Rough figures, taken from calculations and perturbed at random

approximate HSE06 run on α-quartz SiO2 (P3221), P on Si's site next to Sn on Si's site finished: binding energy (positive if they attract) (P_Si(+1) + Sn_Si(0) → P_Si–Sn_Si(+1)) = 0.05 eV
approximate HSE06 run on monoclinic zirconia (P21/c, #14), Nb incorporated on the Zr sublattice adjacent to an interstitial H atom (Nb_{Zr}–H_{i}) finished: binding energy (positive if they attract) (Nb_Zr(-1) + H_i(-1) → Nb_Zr–H_i(-2)) = 0.55 eV
approximate HSE06 run on hafnium oxide (Pca21, #29), Ta incorporated on the Hf sublattice adjacent to Zr incorporated on the Hf sublattice (Ta_{Hf}–Zr_{Hf}) finished: binding energy (positive if they attract) (Ta_Hf(+1) + Zr_Hf(0) → Ta_Hf–Zr_Hf(+1)) = 0.34 eV
approximate HSE06 run on silicon-I, Ge at a substitutional site adjacent to the Si self-interstitial (Ge_{Si}–Si_{i}) finished: binding energy (positive if they attract) (Ge_Si(0) + Si_i(-1) → Ge_Si–Si_i(-1)) = 0.27 eV
approximate HSE06 run on wurtzite gallium nitride (P63mc, #186), Cd incorporated on the Ga sublattice adjacent to Zn incorporated on the Ga sublattice (Cd_{Ga}–Zn_{Ga}) finished: binding energy (positive if they attract) (Fermi level at the conduction band's bottom) = -0.69 eV
approximate HSE06 run on 4H-silicon carbide, Cl incorporated on the C sublattice adjacent to N incorporated on the C sublattice (Cl_{C}–N_{C}) finished: binding energy (positive if they attract) (Cl_C(-1) + N_C(+1) → Cl_C–N_C(0)) = 0.56 eV